These calculated values have been blurred a little, so none is exact

When O_N–V_N in disilicon dinitride oxide (space group Cmc2₁) is calculated with approximate HSE06 hybrid DFT (remark: O_N–v_N(+4) can rearrange into a lower defect; O_N–v_N(+4) may not be converged; at or just beyond a band edge in HSE06), the (4+/2+) defect level below the bottom of the conduction band is 6.88 eV.